Surrogate-model predictions

ML-predicted HSE06 run on diamond-cubic Ge, substitutional In atom complexed with a substitutional Te atom finished: E_bind (Fermi level at the valence band maximum, positive means attraction) = 0.89 eV
ML-predicted r2SCAN run on BeO [P63mc], Cu migration by the interstitial mechanism, wurtzite, charge -1 finished: migration barrier = 0.69 eV
estimated HSE06 run on tetragonal O3SrTi, Ge substituting for Ti complexed with Sc substituting for Ti finished: E_bind ((Ge(Ti)–Sc(Ti))¹⁻ formed from Ge(Ti)⁰ + Sc(Ti)¹⁻, positive means attraction) = -0.14 eV
ML-predicted r2SCAN run on θ-Al2O3, F interstitial migration, charge state +1 finished: migration barrier = 1.21 eV
ML-predicted HSE06 run on hexagonal La2O3 [P-3m1], P on O's site next to interstitial C (remark: shallow levels aren't counted) finished: (1+/1-) transition level above the valence band = 3.34 eV
ML-predicted HSE06 run on h-BN, Hf substituting for B complexed with Zr substituting for B (remark: shallow levels aren't counted) finished: (2+/1+) double donor level above the valence band = 2.58 eV
ML-estimated HSE06 run on monoclinic HfO2, As substituting for Hf complexed with Ba substituting for Hf finished: E_bind ((As(Hf)–Ba(Hf))²⁺ formed from As(Hf)¹⁺ + Ba(Hf)¹⁺, positive means attraction) = 0.96 eV
ML-predicted HSE06 run on zinc-blende Si0.5Ge0.5, Al substituting for Si complexed with C in an interstitial position, ordered alloy finished: E_bind ((Al(Si)–C(i))¹⁻ formed from Al(Si)¹⁻ + C(i)⁰, positive means attraction) = 0.39 eV